# A fitted model's guesses for materials that may not exist

Formula, Symmetry, System, Theory, Work function [eV]
(001) monoclinic Mn₂CuGe surface, No. 12, -, ML-r²SCAN, 4.39
(0001) hexagonal AuCa₂In₃ surface, No. 191, -, ML-r²SCAN, 2.82
(101̄0) rhombohedral Co₂Be₉B surface, No. 160, -, ML-r²SCAN, 4.67
(112) tetragonal FeRh₄Ga₅ surface, No. 123, -, ML-r²SCAN, 4.73
(201) orthorhombic Co₄Pt₄Si surface, No. 65, -, ML-r²SCAN, 5.07
(110) tetragonal trititanium aluminide surface, No. 86, -, ML-r2SCAN+rVV10, 3.87
(111) orthorhombic Sc₃PdO surface, No. 63, -, ML-r²SCAN, 3.35
(110) tetragonal ZrNi₅Si surface, No. 123, -, ML-r²SCAN, 4.40
(211) cubic Ni₂FeLa surface, No. 225, -, ML-r²SCAN, 2.97
Lu4Pb2C, I4/mmm, (001) surface, ML-r²SCAN, 3.49
(100) monoclinic Ta₂PdSe₇ surface, No. 12, -, ML-r2SCAN+rVV10, 5.34
(001) monoclinic Co₄BeGe₂Sn surface, No. 4, -, ML-PBEsol, 4.60